# Values estimated by a neural network for materials that may not exist

Crystal  Theory  Remark  Predicted Tauc bandgap E_g [eV]
melt-quenched amorphous SiAlON (26.6 at.% Si, 11.9 at.% Al, 42.4 at.% O and 19.1 at.% N)  ML-r²SCAN with HSE06's shift  a learned potential made the glass; this method failed a lab check  5.5
melt-quenched amorphous lanthanum tantalum niobium oxide (La0.51Ta0.27Nb0.22O1.99)  ML-r²SCAN with HSE06's shift  a learned potential made the glass; this method failed a lab check  4.8